# ML estimates for known or invented materials (not first-principles results)

ML-r2SCAN with HSE06 band edges run on AgMn₂InS₄ [I-42m], In_Mn, growth conditions most conducive to defect formation (remark: further charges may be stable) finished: formation energy with Fermi level at valence band top (charge 0) = 1.1 eV